Estimated by a model fitted to DFT

A complex of calcium at a germanium site and a Ca_Ge substitution in argutite (GeO2) was studied in ML-estimated HSE06, where its binding energy for all-neutral constituents equals 2.07 eV.
Ga on Zr's site next to a vacancy of O in ZrSiO4 in I41/amd was studied in ML-HSE06, where its complex binding energy for total charge -3 equals 0.95 eV.
Within ML-predicted HSE06, the 1NN complex of Li at a site normally held by Ga with a single Y atom replacing Ga in wurtzite GaN in P63mc (remark: shallow levels aren't counted) is found to have a transition level for -1/-2 relative to the VBM of 1.25 eV.
Within ML-HSE06, a complex of interstitial Li and a Li interstitial in α-quartz SiO2 in P3221 (remark: shallow levels aren't counted) is found to have a +2/0 level relative to the VBM of 4.97 eV.
A vacancy on the Si site beside Be replacing a Hf atom in hafnon (HfSiO4) was studied in estimated HSE06, where its binding energy in the neutral charge state equals 1.87 eV.
Mg on the Al site paired with a Be atom at an interstitial site in wurtzite AlN was studied in surrogate HSE06, where its binding energy of the -1 complex equals 0.24 eV.
Interstitially diffusing Au [+3] in Y2O3 in Ia-3 (bixbyite) was studied in ML-predicted HSE06, where its energy barrier for diffusion (excluding formation) equals 1.51 eV.
Within ML-predicted HSE06, the Na_Ga substitutional defect directly beside Ni at an interstitial site in zinc-blende GaAs (remark: shallow levels aren't counted) is found to have a -1/-2 thermodynamic level (from VBM) of 0.78 eV.